Crystal & Space group & Case & Functional & Remark & Result \\
\hline
bilayer CoTe2 & - & - & ML-r2SCAN+rVV10 & this method failed a lab check & interfacial work of separation 0.79 J m-2 \\
Sr5As2S2 & P-4m2 & (102) surface, from the bulk band edges & ML-HSE06 & - & ionization potential 3.4 eV \\
CaY$_{2}$Pt(001) & Cmcm & - & ML-r2SCAN & - & E$_{surf}$ 0.9 J m-2 \\
AlAs/Zn$_{0.125}$Mg$_{0.875}$S$_{0.3125}$Se$_{0.6875}$, strained to GaP (001) & - & - & ML-HSE06+SOC & this method failed a lab check & conduction-band offset (Zn$_{0.125}$Mg$_{0.875}$S$_{0.3125}$Se$_{0.6875}$ minus AlAs) 0.2 eV \\